At the ML-r2SCAN level, a-FeCo (atomic ratio Fe:Co = 55:45) (remark: a learned potential made the glass) shows a density (d) of 8.15 g/cc.

At the ML-r2SCAN+rVV10 level, amorphous Sb55Sn35Zn10 oxide (remark: a learned potential made the glass) shows a density (d) of 6.12 g/cc.

According to ML-r2SCAN, a-NiSi (atomic ratio Ni:Si = 81:19) (remark: a learned potential made the glass) has a density (d) of 8.16 g/cc.

At the ML-r2SCAN+rVV10 level, melt-quenched amorphous Ga–Mg–O (27.2 at.% Ga, 16 at.% Mg and 56.8 at.% O) (remark: a learned potential made the glass) shows a density (d) of 4.50 g/cc.